Machine-learning estimates, not calculations

surrogate r2SCAN+rVV10 predicts that rhombohedral LaAlO$_{3}$(01-12) with a tetragonal Mo$_{2}$B(001) overlayer (remark: this method failed a lab check: work of separation) has a work of separation of 2.06 J/m^2.